README: all listed values are machine-learned estimates of what the stated method would give and should not be cited as calculations or measurements. Some random noise has been added.

Question: For the W(110)/Ti-ended Ti5Si3(0001) (Mn5Si3 structure) junction incorporating S at a dose of 1.0e15 cm^-2 (remark: not checked against measurements), what is the work of separation in ML-estimated r2SCAN? Answer: 1.7 J/m2.
What does ML-estimated HSE06 give for the binding energy of interstitial Cu next to O at a site normally held by Si in Si (remark: all defects neutral)? 1.35 eV.
Note that the ML-estimated r2SCAN work of separation (relaxed separated slabs minus the joined interface, per unit area, with the impurity on its preferred side) for AgMg(110) on rhombohedral MoB2-type MoB2(10-14) with O at a dose of 6.4e14 cm^-2 between them (remark: not checked against measurements) is 2.0 J/m2.
The ML-estimated HSE06 prediction for the neutral binding energy (referenced to the two isolated neutral defects, positive if pairing is favoured) of the H-on-Si substitution as a nearest neighbour of one Fe atom in place of a host Ge atom in SiGe, ordered as zinc blende (the real alloy is random) is about 1.9 eV.
In the case of the interface between Sc(0001) and TaN-ended Ta2N(11-21) (ε-Fe2N structure) containing H impurities at 7.8e14 cm⁻² (remark: this method has passed no lab check, and failed one on pairs that react), the relaxed work of separation (cost per unit area of detaching the film, with the impurity on the more favourable face) from ML-estimated r2SCAN+rVV10 is 3.3 J/m2.
If ML-estimated HSE06 is used for an extra Nb atom between lattice sites and Zn at an interstitial site on neighbouring sites in SiGe, the resulting neutral-state binding energy is 1.28 eV.
In the ML-estimated r2SCAN+rVV10 description of the interface between RuAl(110) and VC(110) (rock salt structure) containing F impurities at 8.3e14 cm⁻² (remark: this method has passed no lab check, and failed one on pairs that react), the work of separation after relaxation is 2.2 J/m².
Method: ML-estimated HSE06; property: neutral-pair binding energy (positive when the pair is more stable than its separate neutral parts); structure: the first-neighbour pair formed by Te on the O sublattice and F on the O sublattice in TiO2 (P42/mnm); value: -0.7 eV.
Property: segregation energy (negative when the best interface site is more stable than a site inside the semiconductor); system: an interstitial H atom at the plane of contact between Pd (fcc) and Si(110) (remark: an idealized interface); ML-estimated r2SCAN value: -1.2 eV.
Within ML-estimated r2SCAN, the energy of segregation (dopant at the optimal interface site minus dopant in the semiconductor) for Bi on the Si sublattice sitting between the Ir2Si film and the SiGe(110) surface (remark: an idealized interface) comes to -1.04 eV.
For Sn occupying one Si site at an interface site in the Pb (fcc)/Si(111) stack (remark: an idealized interface), the segregation energy (energy change on moving the dopant from inside the semiconductor to its most stable interface site) at the ML-estimated r2SCAN level of theory is about -0.41 eV.
The entry for Cu(111) on B-ended MgB2(10-14) (aluminium diboride structure) with Cl at an areal density of 6.8 nm^-2 where the two meet (remark: not checked against measurements) records the ML-estimated r2SCAN impurity-modified work of separation as 0.12 J/m2.
The ML-estimated r2SCAN interfacial segregation energy for substitutional Zn on the Ge site at the interface of Ge(001) with an overlayer of V3Ir (relaxed from COD 1523683) (remark: an idealized interface) is -0.9 eV.
Within ML-estimated r2SCAN, the relaxed adhesion energy (work per area to split the interface, minimized over which surface keeps the impurity) for the Ir(111)/quartz-type GeO2(0001) junction incorporating an amount of H equivalent to 0.77 ML (remark: not checked against measurements) comes to 0.3 J/m2.
With the ML-estimated r2SCAN functional, the minimum segregation energy (interface minus semiconductor interior, at the most favourable site) for one Nb atom in an interstitial position at the interface of Ge(001) with an overlayer of amorphous Ho0.7Si0.3O1.41N0.16 (remark: an idealized interface; a learned potential made the glass) works out to -7.6 eV.
ML-estimated HSE06 predicts the neutral complex binding energy for the 1NN complex of Re at a site normally held by Si with substitutional Cr in Si to be 1.53 eV.
